PtSiSb (space group Pbca), Sn on Sb's site by ML-r2SCAN with HSE06 band edges (remark: further charges may be stable) → transition level below conduction band (0/-1) 0.39 eV
monoclinic Pb2MgCaO6 (space group C2/c, monoclinic), fluorine-for-oxygen substitution (F_O) by ML-DD-RSH-CAM (remark: further charges may be stable) → transition level below conduction band (0/-1) 0.48 eV
triclinic MnZr2GeO8 (space group P-1, triclinic), missing germanium atom (v_Ge) by ML-r2SCAN with HSE06 band edges (remark: further charges may be stable) → transition level below conduction band (0/-1) 1.93 eV
cubic Th3N4 (space group Fd-3m, cubic), antisite thorium on the nitrogen sublattice (Th_N) by ML-r2SCAN with HSE06 band edges (remark: further charges may be stable) → transition level below conduction band (0/-1) 0.26 eV
monoclinic As2Te3 (space group P2_1/c, monoclinic), antisite tellurium on the arsenic sublattice (Te_As) by ML-hybrid DFT (HSE06) (remark: further charges may be stable) → transition level below conduction band (0/-1) 0.43 eV
Zn4(P2S6)3 (space group C2/m), N on S's site by ML-r2SCAN+rVV10 with HSE06 band edges (remark: further charges may be stable) → transition level below conduction band (0/-1) 1.90 eV
monoclinic SnCdAsP (space group Cc, monoclinic), lithium-for-cadmium substitution (Li_Cd) by ML-hybrid DFT (HSE06) (remark: further charges may be stable) → transition level below conduction band (0/-1) 0.71 eV
tetragonal BeGeAs2 (space group I-42d, tetragonal), antisite germanium on the arsenic sublattice (Ge_As) by ML-hybrid DFT (HSE06) (remark: further charges may be stable) → transition level below conduction band (0/-1) 1.08 eV
orthorhombic Ni2SiO4 (space group Imma, orthorhombic), nitrogen-for-oxygen substitution (N_O) by ML-r2SCAN with HSE06 band edges (remark: further charges may be stable) → transition level below conduction band (0/-1) 2.73 eV
monoclinic Ca6K2Si4O15 (space group P2/c, monoclinic), boron-for-silicon substitution (B_Si) by ML-r2SCAN with HSE06 band edges (remark: further charges may be stable) → transition level below conduction band (0/-1) 5.26 eV
cubic GaIrSe (space group P2_13, cubic), missing gallium atom (v_Ga) by ML-DD-RSH-CAM (remark: further charges may be stable) → transition level below conduction band (0/-1) 0.75 eV
orthorhombic CaSeO4 (space group Cmcm, orthorhombic), sodium-for-calcium substitution (Na_Ca) by ML-hybrid DFT (HSE06) (remark: further charges may be stable) → transition level below conduction band (0/-1) 4.70 eV